Estimates for ideal, clean interfaces

With surrogate r2SCAN+rVV10, we obtain for a film of Bi$_{2}$Ir$_{2}$O$_{7}$(110) [Fd$\bar{3}$m] on Pd$_{7}$Se$_{4}$(010) [P2$_{1}$2$_{1}$2] an interfacial work of separation of 1.98 J m-2.
Calculations on a film of LaH$_{2}$(110) [Fm$\bar{3}$m] on ZrSi$_{2}$(021) [Cmcm] with surrogate r2SCAN+rVV10 yield an interfacial work of separation of 1.6 J m-2.
With surrogate r2SCAN+rVV10, we obtain for Be(0001) deposited on TiSi(001) (FeB structure) (remark: this method has passed no lab check, and failed one on pairs that react) an interfacial work of separation of 2.46 J m-2.
Calculations on a film of Cr(100) [Im$\bar{3}$m] on ZrB$_{2}$(10$\bar{1}$1) [P6/mmm] with surrogate r2SCAN+rVV10 yield an interfacial work of separation of 3.82 J m-2.
With surrogate r2SCAN+rVV10, we obtain for a film of Zr(10$\bar{1}$0) [P6$_{3}$/mmc] on RbTbSe$_{2}$(10$\bar{1}$1) [R$\bar{3}$m] (remark: this method failed a lab check: work of separation) an interfacial work of separation of 1.39 J m-2.
Calculations on Pnma IrSi(011) on Fm-3m HoTe(100) with surrogate r2SCAN+rVV10 yield an interfacial work of separation of 1.83 J m-2.
Calculations on a film of Pd$_{3}$S(110) [Cmcm] on KMgH$_{3}$(110) [Pm$\bar{3}$m] with surrogate r2SCAN+rVV10 (remark: this method failed a lab check: work of separation) yield an interfacial work of separation of 1.97 J m-2.
With surrogate r2SCAN+rVV10, we obtain for Pt$_{3}$Sn(111) deposited on GaN(11$\bar{2}$0) (wurtzite structure) (remark: this method failed its lab check) an interfacial work of separation of 2.1 J m-2.
With surrogate r2SCAN+rVV10, we obtain for a film of Co(111) [Fm$\bar{3}$m] on Ni$_{3}$Se$_{2}$(10$\bar{1}$1) [R32] an interfacial work of separation of 2.27 J m-2.
With surrogate r2SCAN+rVV10, we obtain for a film of MoSi$_{2}$(101) [I4/mmm] on RbO(011) [Immm] (remark: this method failed a lab check: work of separation) an interfacial work of separation of 0.63 J m-2.
Calculations on a film of Ti$_{3}$Ge(101) [I$\bar{4}$] on BaMoO$_{3}$(111) [Pm$\bar{3}$m] with surrogate r2SCAN+rVV10 yield an interfacial work of separation of 3.26 J m-2.
With surrogate r2SCAN+rVV10, we obtain for Fm-3m LaMg3(111) on I-42m V3S(101) an interfacial work of separation of 2.42 J m-2.
With surrogate r2SCAN+rVV10, we obtain for P4/mmm FeNi(101) on P63/mmc CuS(0001) an interfacial work of separation of 2.7 J m-2.
With surrogate r2SCAN+rVV10, we obtain for a film of KErTe$_{2}$(10$\bar{1}$4) [R$\bar{3}$m] on Na$_{3}$P(10$\bar{1}$0) [P6$_{3}$/mmc] an interfacial work of separation of 0.52 J m-2.
With surrogate r2SCAN+rVV10, we obtain for a film of LiZnP(110) [F$\bar{4}$3m] on Cs$_{2}$PtC$_{2}$(10$\bar{1}$0) [P$\bar{3}$m1] an interfacial work of separation of 0.32 J m-2.
With surrogate r2SCAN+rVV10, we obtain for a film of W$_{2}$B(001) [I4/mcm] on MgGeP$_{2}$(100) [I$\bar{4}$2d] (remark: this method failed a lab check: work of separation) an interfacial work of separation of 3.68 J m-2.